Task: estimate the ML-r²SCAN result for YCoGa5 intermetallic in P4/mmm.
Answer: shear modulus μ 63 GPa

Task: estimate the ML-r²SCAN result for ordered Na0.4Li0.6NiSb in C2.
Answer: shear modulus μ 27.6 GPa

Q: What does ML-GGA-PBEsol give for Zr5HN4 in I4/m?
A: The shear modulus μ is 132 GPa.

Task: estimate the ML-r²SCAN+rVV10 result for Mg2ZnBi in Amm2.
Answer: shear modulus μ 15.7 GPa

Task: estimate the ML-r²SCAN result for Ba4Zn2In16Ag intermetallic in P1.
Answer: shear modulus μ 17.6 GPa

Q: What does ML-r²SCAN+rVV10 give for Dy2(CN2)NI in P-1?
A: The shear modulus μ is 29.9 GPa.

Task: estimate the ML-r²SCAN result for MnRuSi in Pnma.
Answer: shear modulus μ 82 GPa

Task: estimate the ML-r²SCAN result for thallium potassium tin telluride (Tl2K2SnTe4) in P2/c.
Answer: shear modulus μ 6.4 GPa